Surrogate-model predictions

* V3Si (100) grown on TiGa3 (101): ML-r2SCAN+rVV10 work of separation 3.64 J/m²
* 4H SiC (0001)A grown on ScCl3 (0001): ML-r2SCAN+rVV10 work of separation 0.29 J/m²